Estimates, from a fitted model

For each compound: ML-estimated Debye temperature [K]; ML-estimated thermal conductivity k [W/(cm K)]; ML-estimated bulk modulus [GPa]; ML-estimated formation enthalpy [eV atom⁻¹]
Ta4Cr0.904Te7.98S0.02 177, 0.014, 54, -0.47
C2/c La(GaO2)3 441, 0.037, 128, -2.64
SrAg2SnSe4 164, 0.0049, 36.7, -0.78
Ba2Mn2Co(SeO)2 240, 0.017, 61, -1.81
BaGa2Sn2 225, 0.22, 46.3, -0.46
P-62m ErInAg 230, 0.18, 80, -0.48
Fm-3m YbPd2As 190, 0.09, 123, -0.96
SrZnAsF 323, 0.023, 62, -2.05